Estimated by a model fitted to DFT

compound, space group, system, theory, remark, result
2H-WSe2, P63/mmc, Nb on the W sublattice and Mn on the W sublattice side by side, surrogate HSE06, -, pair binding energy for a Fermi level at mid-gap 0.18 eV
3C-SiC, F-43m, Y on the Si sublattice next to Mn at a site normally held by Si, surrogate HSE06, -, binding energy when E_F lies at mid-gap 0.53 eV
CaF2, Fm-3m, "sulfur migration by the interstitial mechanism, fluorite-type, charge +2", surrogate r2SCAN, -, energy barrier for diffusion (excluding formation) 1.47 eV
BN, F-43m, Li_B-Sb_B complex, estimated HSE06, -, binding energy of the pair in charge state +1 2.1 eV
HfZrO4, Pc, "F at a site normally held by O adjacent to S substituting for O, an ordered alloy", ML-HSE06, -, complex binding energy for total charge -3 0.57 eV
bulk 2H-MoS2, -, Nb replacing a Mo atom next to Ni at a Mo site, ML-predicted HSE06, shallow levels aren't counted, -1/-2 thermodynamic level below the CBM 0.56 eV
wurtzite BeO, -, Ta_Be-Y_Be complex, ML-predicted HSE06, shallow levels aren't counted, thermodynamic +4/+3 level above the valence band 2.61 eV
diamond, -, interstitial F as a nearest neighbour of the Ru_C substitutional defect, estimated HSE06, shallow levels aren't counted, ε(0/-1) − E_V 4.09 eV